CaHfSiO₅ (130) (space group C2/c), from the bulk band edges / ML-HSE06 / VBM depth below vacuum: 8.20 eV
InAlSe₃ (101̄1) (space group P6₁) / ML-r2SCAN+rVV10 / VBM depth below vacuum: 5.92 eV
glassy (SrO)₀.₅₀₃(SiO₂)₀.₄₂₈(Ga₂O₃)₀.₀₇ / ML-r2SCAN (remark: a learned potential made the glass) / zero-frequency dielectric constant: 9.6
ZnVO₃ (011) (space group P1̄) / ML-r2SCAN / VBM depth below vacuum: 5.15 eV
MgGa₂O₄ (space group Fd3̄m), pair of Ga_Mg and Mg_Ga antisite defects, charge: 0 / ML-r2SCAN / formation energy of a close antisite pair: 0.55 eV
monoclinic Cu₆Sn₅ (001)/tetragonal SrTiN₂ (001) interface / ML-r2SCAN+rVV10 (remark: this method failed a lab check) / ideal work of separation: 1.20 J/m²
amorphous Sb41As51Ag8 / ML-r2SCAN+rVV10 (remark: a learned potential made the glass) / density (d): 6.00 g cm⁻³
NbMnIr₆ (space group Cmc2₁) / ML-r2SCAN / formation energy: -0.43 eV per atom
InₓGa₁₋ₓSb (x = 0.875)/InSb heterojunction, coherently strained to (001)-oriented In₀.₆₂₅Al₀.₃₇₅Sb / ML-HSE06 + SOC (remark: this method failed a lab check) / valence band offset ΔEv (positive if lower in InSb): -0.03 eV
InₓAl₁₋ₓAs (x = 0.125)/ZnSe heterojunction, coherently strained to (001)-oriented GaAs / ML-HSE06 + SOC (remark: this method failed a lab check) / valence band offset ΔEv (positive if lower in ZnSe): 0.57 eV
1L-GaSe on a Ru (101̄0) electrode / ML-r2SCAN+rVV10 / work of adhesion W_adh for rigid separation: 1.25 J/m²
glassy Si₁₇As₉Se₇₄ (at.%) / ML-r2SCAN+rVV10 (remark: a learned potential made the glass) / density (d): 3.77 g cm⁻³
Li₃GeBO₅ (space group P2₁/c) / ML-B3LYP / formation energy: -2.29 eV per atom
interface between Y₂In and InAlAs₂ (001) / ML-r2SCAN with HSE06 band edges (remark: this method failed a lab check) / n-SBH: 0.14 eV
cubic ErAs (100)/tetragonal ZrGeO₄ (001) / ML-r2SCAN+rVV10 with HSE06 band edges (remark: this method failed a lab check; 4f levels left out) / n-SBH: 1.19 eV
Mn₇ZnTeO₁₆ (space group I4₁/amd) / ML-r2SCAN+U and HSE06 / static dielectric constant: 13.2